trigonal hafnium disulfide (space group #164), As atom occupying a S lattice site (As_{S}); ML-HSE06 hybrid DFT (remark: further charges may be stable); transition level ε(+1/0) measured from the VBM: 0.53 eV
tetragonal Cd₂OS (space group #122), Dy atom occupying a Cd lattice site (Dy_{Cd}); ML-r²SCAN with HSE06 band edges (remark: further charges may be stable; 4f levels left out); transition level ε(+1/0) measured from the VBM: 1.25 eV
monoclinic SrLaZnSbO₆ (space group #7), vacancy on the O sublattice (V_{O}); ML-r²SCAN with HSE06 band edges (remark: further charges may be stable); transition level ε(+1/0) measured from the VBM: 2.49 eV
RaBiO3 (space group R3), Br on O's site; ML-r²SCAN with HSE06 band edges (remark: further charges may be stable); transition level ε(+1/0) measured from the VBM: 1.63 eV